Properties predicted by machine learning for real and hypothetical materials (not first-principles results)

With ML-r2SCAN, we obtain for a dilute Mo solute in Hf (P63/mmc) a ΔH_sol (elemental solute reference) of 1.16 eV.
Calculations on a (103)-oriented surface of tetragonal Cr₂Nb₂Ba₃As₂O₅ (#139) with ML-r2SCAN yield a WF of 2.86 eV.
Calculations on Zr4NbAl3 (I4/mcm) with ML-r2SCAN yield a plasma frequency ωp of 2.07 eV.
With ML-r²SCAN+rVV10, we obtain for the (112) surface of La3Mn3Be3Au4 (I4/mmm) a specific surface energy of 1.32 J/m².
With ML-r²SCAN+rVV10, we obtain for trigonal KCdRhCl₆ (potassium cadmium rhodium chloride) (#149) an effective mass of holes of 8.1 m₀.
Calculations on BaSnO3/PbTiO3 on LaScO3(001) with an ML model of a dielectric-dependent hybrid + spin-orbit coupling (remark: this method failed a lab check) yield a valence band lineup (BaSnO₃ measured from PbTiO₃) of -1.62 eV.
Calculations on melt-quenched amorphous Zn₀.₄₇Sn₀.₂₉In₀.₂₄O₁.₄₁ with ML-r2SCAN (remark: a learned potential made the glass) yield a total dielectric constant (electronic + ionic) of 14.9.
Calculations on the amorphous Hf₀.₉Ba₀.₁O₁.₉/GaN interface with ML-r²SCAN with hybrid band edges (remark: a learned potential made the glass; this method failed a lab check) yield an electron injection barrier of 1.98 eV.
With ML-r2SCAN, we obtain for a-Ta₇₇Cu₂₃ (remark: a learned potential made the glass) a formation energy E_f of 0.19 eV/atom.
Calculations on Zr3Mn4Si4 (Immm) with ML-r2SCAN yield a K0 of 124 GPa.
Calculations on marcasite-type OsSb₂(101) on top of orthorhombic MgTi₂O₅(110) with ML-r²SCAN+rVV10 with HSE06 band edges yield a valence band lineup (OsSb₂ measured from MgTi₂O₅) of 3.34 eV.
With ML-r²SCAN+rVV10, we obtain for Cu4TeS3 (Pmn21) a K0 of 84 GPa.
With an ML model of a learned potential, we obtain for melt-quenched amorphous SrO-Ga₂O₃-La₂O₃ (molar ratio 65.8:30.2:4) a mass density ρm of 4.42 g/cm³.
Calculations on amorphous Si92N8 oxynitride with 94% N with ML-r²SCAN+rVV10 (remark: a learned potential made the glass) yield a material density of 3.18 g/cm³.
Calculations on tetragonal ZnSmH₅ (zinc samarium hydride) (#109) with ML-r2SCAN yield a ΔHf of -0.35 eV/atom.
With ML-r2SCAN, we obtain for a neutral zirconium-site vacancy (V(Zr)) in tetragonal Ni₂ZrO₄ (nickel zirconium oxide) (#123) (zirconium-rich environment) a ΔEf of 12.53 eV.
Calculations on monolayer GeS on ZrC(100) with ML-r²SCAN+rVV10 with HSE06 band edges (remark: this method failed a lab check) yield an Ec − EF at the interface of 1.21 eV.
With ML-HSE06, we obtain for HCdInSe3 (Cc) a predicted energy band gap of 1.91 eV.
Calculations on a (10-11)-oriented surface of rhombohedral Y₆MoO₁₂ (yttrium molybdenum oxide) (#148) with an ML model of the study of adsorption in HSE06+D4 (starting from r²SCAN's structures) yield a H adsorption energy (HSE06+D4) of -1.08 eV.
Calculations on orthorhombic KBiMgSe₃ (potassium bismuth magnesium selenide) (#25) with ML-r²SCAN+rVV10 (remark: without LO-TO splitting) yield a highest-frequency Γ mode without LO–TO splitting of 275 cm-1.
With ML-r2SCAN, we obtain for a (010)-oriented surface of orthorhombic CsYZnSe₃ (cesium yttrium zinc selenide) (#63) a VBM depth below vacuum of 3.05 eV.
With ML-r²SCAN+rVV10, we obtain for single-layer ZrSe₂/Cu(110) an ideal work of separation (unrelaxed) of 1.13 J/m².
Calculations on a (100)-oriented surface of monoclinic BaSr₂TeO₆ (#14) (from the bulk band edges) with ML-HSE06 yield a VBM depth below vacuum of 6.01 eV.
Calculations on zinc on the germanium site (Zn(Ge)) in tetragonal Ga₂ZnGeAs₄ (#82) with ML-r²SCAN with HSE06 band edges (remark: further charges may be stable) yield a (0/-) charge transition level above the VBM of 0.02 eV.
Calculations on the (110) surface of Cu2FeMoS4 (Pmn21) (from the bulk band edges) with ML-r2SCAN yield a VBM depth below vacuum of 5.12 eV.
With ML-r²SCAN+rVV10, we obtain for the hexagonal WSe₂(0001)/D022 NbGa₃(101) interface, fit 3 (remark: this method failed a lab check) a separation work of 0.64 J/m².
With ML-HSE06, we obtain for Zn2Cu7O9 (P42/mmc) a predicted energy band gap of 2.64 eV.
With ML-r²SCAN on a learned potential's paths, we obtain for interstitial phosphorus (Pᵢ) diffusion in cubic NiP₂ (nickel phosphide) (#225) (path: the easiest) a migration energy of 0.76 eV.
With ML-HSE06, we obtain for a (1-10)-oriented surface of triclinic C₉H₁₂N₆O₅ (#2) (from the bulk band edges) a VBM depth below vacuum of 6.55 eV.
With ML-r2SCAN, we obtain for a (102)-oriented surface of orthorhombic Ra₃ZnO₄ (radium zinc oxide) (#19) a specific surface energy of 0.59 J/m².
With ML-r2SCAN, we obtain for LaCd on an amorphous ZrO₂ substrate (remark: a learned potential made the glass) a work of separation W_sep without relaxation of 3.19 J/m².
Calculations on amorphous Sb oxynitride with 35% N with ML-HSE06 (remark: a learned potential made the glass) yield a predicted band gap (tail states included) of 2.50 eV.